## orthorhombic C4H10BrN [Pnma]
ML-r2SCAN + SOC results
spin-splitting energy ΔE (VB): 0.0 meV

## monoclinic Tl2(LaF4)F [Cm]
ML-r2SCAN + SOC results
spin-splitting energy ΔE (VB): 3.5 meV

## tetragonal NaAg4F5 [I4/mmm]
ML-r2SCAN + SOC results
spin-splitting energy ΔE (VB): 0.0 meV

## orthorhombic K4SbIBr6 [Imm2]
ML-r2SCAN + SOC results
spin-splitting energy ΔE (VB): 12.1 meV

## C10H14Cl2Sr2O2Pd [P-1]
ML-r2SCAN + SOC results
spin-splitting energy ΔE (VB): 0.0 meV

## PuNbN3 [P21/m]
ML-r2SCAN + SOC results
spin-splitting energy ΔE (VB): 0.0 meV

## orthorhombic CsNbY2O6 [Pmn2_1]
ML-r2SCAN + SOC results
spin-splitting energy ΔE (VB): 0.8 meV

## Rb2ZrMo3O12 [C2/c]
ML-r2SCAN + SOC results
spin-splitting energy ΔE (VB): 0.0 meV

## triclinic Mg2Zr3Ag4Sn3O16 [P-1]
ML-r2SCAN + SOC results
spin-splitting energy ΔE (VB): 0.0 meV

## monoclinic Hg4GeS6 [Cc]
ML-r2SCAN + SOC results
spin-splitting energy ΔE (VB): 4.8 meV

## orthorhombic ThHTeBr [Cmc2_1]
ML-r2SCAN + SOC results
spin-splitting energy ΔE (VB): 74.5 meV

## Sr2ScAlO5 [Cmc21]
ML-r2SCAN + SOC results
spin-splitting energy ΔE (VB): 0.1 meV

## triclinic La4Sn4O11 [P1]
ML-r2SCAN + SOC results
spin-splitting energy ΔE (VB): 2.1 meV

## triclinic C6Li6N2O5 [P-1]
ML-r2SCAN + SOC results
spin-splitting energy ΔE (VB): 0.0 meV

## cubic Ba2TlTaO6 [Fm-3m]
ML-r2SCAN + SOC results
spin-splitting energy ΔE (VB): 0.0 meV

## tetragonal Fr2ZnF4 [I4/mmm]
ML-r2SCAN + SOC results
spin-splitting energy ΔE (VB): 0.0 meV